Task: estimate the ML-r2SCAN+rVV10 result for an isolated Co impurity in zinc (Zn) (P63/mmc).
Answer: solution enthalpy referenced to the pure solute element 0.53 eV

Q: What does ML-r2SCAN+D3 give for a-Sb9Si3Se88 (remark: a learned potential made the glass)?
A: The per-atom formation energy is 0.01 eV/atom.

Q: What does ML-r²SCAN give for the (100) surface of Y3TiCr3SnS12 (P21/c)?
A: The surface energy γ is 0.66 J/m2.

Task: estimate the ML-r²SCAN result for NpUAl7In7Pt4 (R-3m).
Answer: Drude plasma frequency 2.95 eV

Task: estimate the ML-r²SCAN result for V in Ni at 400 K.
Answer: intergranular segregation free energy -0.20 eV

Task: estimate the ML-r²SCAN result for HoCrO4F (C2/m).
Answer: r2SCAN high-frequency relative permittivity 3.41

Q: What does ML-r2SCAN+rVV10 give for amorphous 52.1Al2O3–34.7WO3–13.2Ta2O5 (mol%) (remark: a learned potential made the glass)?
A: The energy of formation ΔE_f is -2.89 eV/atom.

Q: What does ML-r²SCAN give for the (0 1 0) surface plane of lead fluorochloride (PbClF) (Pnma)?
A: The surface energy γ is 0.27 J/m2.

Task: estimate the ML-r2SCAN+U result for NiV2Te2O10 (P-1) (remark: without LO-TO splitting).
Answer: top zone-centre optical mode 893 1/cm

Q: What does ML-r²SCAN give for lanthanum disilicate (La2Si2O7) (C2/m)?
A: The κ_L (avg., isotopically pure, 300 K, r2SCAN-BTE) is 4.2 W/m-K.

Task: estimate the ML-r²SCAN result for the (1 2 0) surface plane of Hf5S4 (I4/m).
Answer: electron work function 3.33 eV

Task: estimate the ML-r2SCAN and HSE06 result for CsMgP (P4/nmm).
Answer: static k value 11.2